Neural-network predictions for known or invented materials (not calculations):

- barium cerium tin oxide (Ba3CeSn2O9) [No. 173]: ML-r2SCAN meta-GGA hole effective mass 3.3 m0
- KLi2FeO3 [P-3m1]: ML-r2SCAN meta-GGA hole effective mass 5.9 m0
- Cs3Rb8Ce4Pu6US22 [No. 2]: ML-r2SCAN+rVV10 hole effective mass 25.7 m0
- Sr(OH)2 [No. 14]: ML-r2SCAN meta-GGA hole effective mass 5.1 m0
- MnSO3 [No. 14]: ML-HSE06 with spin-orbit coupling where it matters, averaged at 300 K, over all directions ⟨m_h*⟩ (HSE06) 9.8 m0
- C4H10SeGe [No. 14]: ML-r2SCAN+rVV10 hole effective mass 4.8 m0
- strontium beryllium zirconium telluride (Sr2BeZrTe5) [No. 36]: ML-r2SCAN meta-GGA hole effective mass 0.59 m0
- Gd(CrO4)Cl [No. 14]: ML-r2SCAN meta-GGA hole effective mass 2.25 m0
- Al3Ge2As3 [R3m]: ML-HSE06 with spin-orbit coupling where it matters, averaged at 300 K, over all directions ⟨m_h*⟩ (HSE06) 0.39 m0
- Pb8Ti15TcO39N [No. 6]: ML-r2SCAN meta-GGA hole effective mass 15.4 m0
- cesium samarium platinum selenide (CsSmPtSe3) [No. 63]: ML-r2SCAN+rVV10 hole effective mass 1.25 m0
- GeGa2O5 [Cmcm]: an ML model of a calculation of effective masses (r2SCAN on HSE06's structure, without spin-orbit coupling) average hole effective mass 2.10 m0
- BiAuTeO6 [C2/c]: ML-r2SCAN meta-GGA hole effective mass 1.76 m0
- lithium calcium iron nitride (LiCaFeN2) [No. 148]: ML-r2SCAN meta-GGA hole effective mass 3.9 m0
- neodymium titanium sulfide (Nd2TiS5) [No. 62]: ML-r2SCAN meta-GGA hole effective mass 0.66 m0
- Mg2As2O7 [No. 5]: ML-r2SCAN meta-GGA hole effective mass 4.5 m0
- rubidium lanthanum telluride (Rb3LaTe3) [No. 12]: ML-r2SCAN+rVV10 hole effective mass 3.8 m0
- RbMg4(PO4)3 [No. 58]: ML-r2SCAN+U hole effective mass 9.1 m0
- C4H12Co2N2O8V2 [No. 2]: ML-r2SCAN+U+rVV10 hole effective mass 14.7 m0
- NbP2NCl12 [No. 15]: ML-r2SCAN+rVV10 hole effective mass 9.6 m0
- rubidium uranium neptunium selenide (Rb2UNp2Se6) [No. 12]: ML-r2SCAN+rVV10 hole effective mass 4.0 m0
- lithium silver nickel fluoride (Li3Ag3NiF8) [No. 166]: ML-r2SCAN meta-GGA hole effective mass 6.4 m0
- potassium cadmium antimonide (KCdSb) [No. 187]: ML-r2SCAN+rVV10 hole effective mass 0.307 m0
- strontium magnesium tin oxide (SrMgSn2O6) [No. 148]: ML-r2SCAN meta-GGA hole effective mass 4.1 m0